A fitted model's guesses:

ZrTiCr4 (F-43m); ML-DFT-PBEsol; bulk modulus 208 GPa
Hf3Zr9In3BiB2 (P2/m); ML-DFT-r2SCAN; bulk modulus 106 GPa
HfScNiSi2 (C2/m); ML-DFT-r2SCAN; bulk modulus 148 GPa
Mo17PtSc6O36 (P1); ML-DFT-r2SCAN; bulk modulus 173 GPa